Machine-learning estimates, not calculations

{"formula": "P63/mmc AlTi4N3(0001) on Pnma LaGaO3(100)", "xc": "ML-predicted r2SCAN+rVV10", "remark": "this method failed a lab check: work of separation", "W_sep [J/m^2]": 3.5}